Ir2Zn3Sn2 [No. 194] was studied in ML-r²SCAN, where its K_0 equals 136 GPa.
Rh2InTe [No. 14] was studied in ML-r²SCAN, where its K_0 equals 128 GPa.
SnF5 [No. 1] was studied in ML-r²SCAN, where its K_0 equals 18.0 GPa.
Within ML-r²SCAN, La4Y2Mn2NiPt6 [No. 71] is found to have a K_0 of 94 GPa.
Within ML-r2SCAN+rVV10, PdH [No. 194] is found to have a K_0 of 181 GPa.
Sr2Si2O7 [No. 46] was studied in ML-r²SCAN, where its K_0 equals 82 GPa.
Within ML-r2SCAN+D4, Ta2Nb5Tl2Te5Rh [No. 123] is found to have a K_0 of 53 GPa.
Hf24Co7Pt [No. 166] was studied in ML-GGA-PBEsol, where its K_0 equals 133 GPa.
Within ML-r²SCAN, Hf28Bi9Te21Pd8S [No. 194] is found to have a K_0 of 84 GPa.
Ti3ZnC [No. 63] was studied in ML-r²SCAN, where its K_0 equals 146 GPa.
Within ML-r²SCAN, LiCaZn3Al4 [No. 123] is found to have a K_0 of 65 GPa.
Within ML-r²SCAN, Ca6In2N [No. 225] is found to have a K_0 of 35.7 GPa.
Within ML-r²SCAN, Os2MoP [No. 225] is found to have a K_0 of 317 GPa.
Hf2Ti2Pd5Pt3 [No. 3] was studied in ML-r²SCAN, where its K_0 equals 201 GPa.
Within ML-r²SCAN, Si4Al11 [No. 2] is found to have a K_0 of 90 GPa.
Within ML-r²SCAN, Mn3TcC2 [Amm2] is found to have a K_0 of 173 GPa.
Within ML-r²SCAN, NiBeSi [No. 107] is found to have a K_0 of 171 GPa.
Y3In6Co3Pt4 [No. 160] was studied in ML-r²SCAN, where its K_0 equals 106 GPa.
HfTi2Fe4Se2O18 [No. 1] was studied in ML-r2SCAN+rVV10, where its K_0 equals 162 GPa.
ZnTeO3 [No. 62] was studied in ML-r²SCAN, where its K_0 equals 94 GPa.
MgCd2Se3 [No. 9] was studied in ML-r2SCAN+rVV10, where its K_0 equals 53 GPa.
Mg2SbSi [No. 19] was studied in ML-r2SCAN+rVV10, where its K_0 equals 50.9 GPa.
Within ML-r2SCAN+rVV10, Cs2Sc2NpS6 [No. 12] is found to have a K_0 of 38.4 GPa.
AcBiThO6 [No. 44] was studied in ML-r²SCAN, where its K_0 equals 135 GPa.